Estimates, from a fitted model

# ML-estimated band gap [electron-volts]; ML-estimated thermal conductivity [W/(m K)]
Tm1.4Er0.6O3, 5.26 6.0
O1.94Ge0.06, 3.19 2.14
Al0.94In0.06N, 5.33 26.8
R3m SiH6BF4N3, 7.17 1.80
In0.8Cr0.2PS4, 2.38 1.67
Cs0.9Rb0.1DyS2, 3.66 1.75
Mn0.2TePb0.8, 0.46 1.01
Ca4I6O, 5.17 0.79
CePtSe4, 0.77 2.38
Lu0.13Pr0.87VO4, 3.35 5.8
CuGa0.43In0.57Te2, 1.12 3.64
Cs2AgBiBr5.94I0.06, 2.15 0.342
Mg0.2Be0.8Te, 2.90 13.0
Nd4Mn3O10, 1.27 3.23
Dy0.4Eu1.6SO2, 2.05 3.35
K2PdBr6, 1.60 0.78
KCdAs, 0.43 2.52
BaScBO3F2, 5.86 3.37
ordered BeGe0.5Sn0.5P2, 1.69 20.9
TlSbSeS, 1.28 0.79
Cs3Bi1.4Sb0.6Br9, 2.44 0.237
Li2SrSiS4, 4.34 2.25
C0.95O0.05I4, 1.98 1.02
K3Al7Ni2O14, 4.22 3.62
Zn0.54Mg0.46WO4, 4.01 2.95
In0.4982B0.0318Ga0.37Al0.1As, 0.95 4.02
Ca3P1.5As0.5, 1.65 2.24
Sr4Tm2Sc2Sb2O15, 4.28 2.14
Y0.6766Bi0.1194Sc0.199Eu0.005PO4, 5.37 2.75
P63mc Al4GeC4, 2.27 12.1
Cs2Zn8Sb, 1.15 8.0
LaAlSe3, 2.13 0.97